Throughout this document, values are a machine-learned model's estimates of what the named functional would produce, not calculations or measurements. Some random noise has been added.

The predicted impurity-modified work of separation for the NiAl(110)/Y-ended aluminium diboride-type YB2(0001) interface with Mg at a coverage of 1/2 ML (remark: this method has passed no lab check, and failed one on pairs that react), using ML-predicted r2SCAN+rVV10, is about 2.4 J/m².
The work of separation after relaxation for Nb-ended NbB2(0001) (aluminium diboride structure) covered first with 0.62 ML of B and then with Be(0001) (remark: this method has passed no lab check, and failed one on pairs that react), according to ML-predicted r2SCAN+rVV10, is 4.25 J/m².
We consider the Ag(111)-on-ZrO2(001) (tetragonal zirconia structure) interface carrying a sheet density of 1.0e15 O atoms per cm² (remark: not checked against measurements), for which the ML-predicted r2SCAN separation energy per unit area (after relaxation, impurity kept on the side that minimizes the energy) is 0.63 J/m2.
The table lists the ML-predicted r2SCAN+rVV10 separation energy per unit area (after relaxation, impurity kept on the side that minimizes the energy) for a layer of Os(0001) on a substrate of PdCoO2(01-12) (delafossite structure) with C impurities at 4.4e14 cm⁻² sandwiched between them (remark: this method has passed no lab check, and failed one on pairs that react) as 2.2 J/m².
We report the ML-predicted r2SCAN dopant segregation energy for the RhTe2 (relaxed from COD 1538719)/Ge(110) interface with interstitial O (remark: an idealized interface) as 0.1 eV.
In the case of substitutional Fe on the Ge site immediately neighbouring a single Cu interstitial in SiGe, ordered as zinc blende (the real alloy is random), the binding energy (cost of moving the two defects far apart, all species neutral) from ML-predicted HSE06 is 1.73 eV.
Within the ML-predicted r2SCAN+rVV10 approximation, the relaxed adhesion energy (work per area to split the interface, minimized over which surface keeps the impurity) for the interface between Tl(0001) and V-ended aluminium diboride-type VB2(0001) containing H at 1.14 monolayer coverage (remark: this method has passed no lab check, and failed one on pairs that react) takes the value 1.32 J/m2.
Result for Ta substituting for Ga as a nearest neighbour of substitutional Ni on the Ga site in In0.5Ga0.5As, with In and Ga in alternate (001) planes (the real alloy is mostly random) (remark: all defects neutral), ML-predicted HSE06 level, pairwise binding energy: about 0.59 eV.
The ML-predicted HSE06 functional places the pair binding energy (neutral charge states, negative if unbound) for an extra Pt atom between lattice sites next to Fe at an interstitial site in germanium at 1.4 eV.
For the complex formed when H at an interstitial site joins a cluster of three Mg substituted next to a vacancy in Si (Fd-3m) (remark: all defects neutral), we find the ML-predicted HSE06 incremental interstitial binding energy to be 2.0 eV.
At the ML-predicted r2SCAN level, the energy of segregation (dopant at the optimal interface site minus dopant in the semiconductor) for In occupying one Si site at the Si(111) face beneath a layer of TiPt3 (remark: an idealized interface) is -0.68 eV.
The entry for As substituting for Si at the interface that Si(001) forms with ScB12 (remark: an idealized interface) records the ML-predicted r2SCAN best-site segregation energy (interface minus semiconductor interior) as -0.6 eV.
In this work, the pair binding energy (neutral charge states, negative if unbound) for a defect pair in SiGe, ordered as zinc blende (the real alloy is random) with an extra Ni atom between lattice sites next to O on the Si sublattice at the ML-predicted HSE06 level is 1.4 eV.
